Provenance: each value below was estimated by a machine-learned model emulating the named method, and none was calculated or measured. Some random noise has been added.

We report the ML-estimated r2SCAN relaxed separation work for the Sb(0001)/Hf-ended aluminium diboride-type HfB2(0001) interface after the addition of 4.9 Cl atoms per square nanometre (remark: not checked against measurements) as 0.4 J/m².
In ML-estimated r2SCAN+rVV10, the work of separation (relaxed separated slabs minus the joined interface, per unit area, with the impurity on its preferred side) associated with a layer of Pd(001) on a substrate of baddeleyite-type HfO2(111) with O impurities at 4.1e14 cm⁻² sandwiched between them (remark: this method failed a lab check: a work of adhesion's change between two substrates) is about 1.38 J/m2.
In this work, the work of separation (relaxed, with the impurity staying on whichever surface gives the lower energy) for the W(110)/rock salt-type NaF(001) junction incorporating Al at a dose of 1.1e15 cm^-2 (remark: this method failed a lab check: a work of adhesion's change between two substrates) at the ML-estimated r2SCAN+rVV10 level is 0.6 J/m².
Note that the ML-estimated r2SCAN interfacial work of separation (both surfaces relaxed, impurity retained by the one that binds it more strongly) for Cu(001) on baddeleyite-type HfO2(-111) with B impurities at 1.0e15 cm⁻² between them (remark: not checked against measurements) is about 0.8 J/m².
ML-estimated r2SCAN puts the relaxed film-substrate work of separation for the Ni(111)/Bi2O3(-101) (bismite structure) stack with Cr at 0.42 monolayer coverage between the layers (remark: not checked against measurements) at 2.3 J/m².
If ML-estimated r2SCAN is used for Bi(0001) in contact with SiO2(110) (rutile structure) across an interface containing Ti at a dose of 4.0e14 cm^-2 (remark: not checked against measurements), the resulting work of separation after relaxation is 0.69 J/m².
For reference, the ML-estimated r2SCAN+rVV10 relaxed work of separation (cost per unit area of detaching the film, with the impurity on the more favourable face) for the Sr(111)/W-ended tungsten carbide-type WC(0001) boundary decorated with H at an areal density of 5.1 nm^-2 (remark: this method has passed no lab check, and failed one on pairs that react) is 1.8 J/m2.
Q: What is the ML-estimated r2SCAN separation energy per unit area (after relaxation, impurity kept on the side that minimizes the energy) for Ta(110)/spinel-type MgAl2O4(001) with N impurities at 7.7e14 cm⁻² between film and substrate (remark: not checked against measurements)? A: 0.76 J/m².
The ML-estimated r2SCAN+rVV10 film-substrate work of separation (including relaxation, with the impurity remaining on the surface where it is more stable) for the Ag(111)/α-MoB-type MoB(110) interface with S impurities at 1.3e15 cm⁻² (remark: this method has passed no lab check, and failed one on pairs that react) is 0.7 J/m2.
If ML-estimated r2SCAN is used for a film of Au(001) on polar orthorhombic hafnia-type ZrO2(210) with an amount of P equivalent to 0.41 ML at the interface (remark: not checked against measurements), the resulting relaxed film-substrate work of separation is 0.71 J/m².
If ML-estimated r2SCAN is used for TaB(111) (CrB structure) covered first with B impurities at 9.8e14 cm⁻² and then with Ru(0001) (remark: not checked against measurements), the resulting relaxed work of adhesion is 4.33 J/m².
For reference, the ML-estimated r2SCAN+rVV10 work of separation (relaxed, with the impurity staying on whichever surface gives the lower energy) for Tl(0001) in contact with NbB(111) (CrB structure) across an interface containing 1.3e15 atoms/cm² of O (remark: this method has passed no lab check, and failed one on pairs that react) is 0.3 J/m2.
The impurity-modified work of separation for La(001) deposited over a sheet density of 1.1e15 F atoms per cm² on β-YF3-type YF3(010) (remark: not checked against measurements), according to ML-estimated r2SCAN, is 1.0 J/m2.
At the ML-estimated r2SCAN level, the relaxed separation work (lower of the values for leaving the impurity on the film or on the substrate) for a layer of Co(0001) on a substrate of rhombohedral oxyfluoride-type YOF(0001) with a sheet density of 2.7e14 Cl atoms per cm² sandwiched between them (remark: not checked against measurements) is about 0.1 J/m2.
As for the Ni(111)/N-ended ε-Fe2N-type Ta2N(11-21) stack with a sheet density of 1.1e15 F atoms per cm² between the layers (remark: this method has passed no lab check, and failed one on pairs that react), the work of adhesion (energy per area to part the interface into relaxed surfaces, leaving the impurity where the energy is lower) with ML-estimated r2SCAN+rVV10 comes out at 0.70 J/m2.
For the Al3Sc(111)/C49-type TiSi2(001) junction incorporating an amount of C equivalent to 0.50 ML (remark: not checked against measurements), the ML-estimated r2SCAN separation energy per unit area (after relaxation, impurity kept on the side that minimizes the energy) is 2.0 J/m².
The ML-estimated r2SCAN+rVV10 data give the relaxed work of separation (impurity left on the energetically preferred surface) for the Zn(0001)/B-ended CuAl2-type W2B(001) interface with C at a coverage of 0.60 ML (remark: this method has passed no lab check, and failed one on pairs that react) as 1.28 J/m2.
